Surrogate-model predictions

According to surrogate r2SCAN+rVV10, cubic Fe(110) deposited on β-Mn-type Mo₃Al₂C(110) has a W_sep of 4.1 J/m^2.
According to surrogate r2SCAN+rVV10, Pnma Ca2Si(001) on Pnma YCuS2(101) has a W_sep of 1.2 J/m^2.